Rough figures, taken from calculations and perturbed at random

Compound & Symmetry & Case & Method & Remark & Result \\
\hline
monoclinic HfO2 & P21/c & C_O-Ta_Hf complex & approximate HSE06 & - & thermodynamic charge transition level (+3/+2) from the valence band 2.45 eV \\
4H-SiC & - & F on C's site next to a vacancy of Si & approximate HSE06 & v_Si can rearrange into a lower defect & stabilization energy of the pair in F_C(+1) + v_Si(-1) → F_C–v_Si(0) 4.09 eV \\